Rough figures, taken from calculations and perturbed at random.

The approximate HSE06 functional places the dopant energy at the interface relative to that in bulk In0.25Ga0.75N for Sn_Ga or Sn_In at the In0.25Ga0.75N/GaN(0001) interface (incorporated dose: 2.85x10^14 at/cm2) at about -0.04 eV.
For the dopant energy at the interface relative to that in bulk In0.5Al0.5As for Cd substituting for Al, Ga or In at the In0.5Al0.5As/In0.5Ga0.5As(001) interface (incorporated dose: 0.72x10^14 at/cm2), the approximate r2SCAN value is about -0.13 eV.
The pairing energy for neutral pair from neutral constituents (energy released on pairing) that approximate HSE06 assigns to a complex of Ag on the Zn site and Na on the Zn site in wurtzite OZn (remark: a level of Na_Zn may be missing) is about 0.9 eV.
The entry for the β-Al0.5In0.25Ga1.25O3/β-Al0.75In0.5Ga0.75O3 interface grown on β-Al0.75In0.5Ga0.75O3(−201) (remark: this method failed a lab check: barrier for holes) records the approximate dielectric-dependent hybrid+SOC Ev(first layer) - Ev(second layer) as -0.10 eV.
At the approximate HSE06 level, the pairing energy for (N(O)-P(Ge))• formed from N(O)× + P(Ge)• (energy released on pairing) for N on O's site next to P on Ge's site in α-quartz GeO2 (P3121) is -0.1 eV.
System: monolayer BiOI on Bi(0001) (remark: this method failed a lab check: a barrier's change between two contacts, against spectra); functional: approximate r2SCAN+rVV10 with HSE06 band edges; Schottky barrier to the valence band: about 2.84 eV.
Approximate r2SCAN puts the activation energy for diffusion for Zn migration by the vacancy mechanism in Ta (Im-3m, bcc, on Ta's site, paired with a vacancy of Ta) at about 3.8 eV.
As for Ti on Hf's site next to interstitial N in monoclinic HfO2 (P21/c) (remark: Ti_Hf–N_i(-3) can rearrange into a lower defect; Ti_Hf–N_i can rearrange into a lower defect), the metastable (2−/3−) defect level below the bottom of the conduction band with approximate HSE06 comes out at about 2.79 eV.
The approximate HSE06 functional places the metastable (−/2−) defect level below the bottom of the conduction band for a complex of La on the Hf site and Y on the Hf site in HfO4Zr (Pc, ordered alloy) at about 4.31 eV.
The Schottky barrier to the valence band obtained with approximate r2SCAN+rVV10 with HSE06 band edges for C2/m Ni3Sn4(100) on Pbam Bi2Al4O9(001) (remark: this method failed a lab check: a barrier's change between two metals on one substrate) is 3.06 eV.
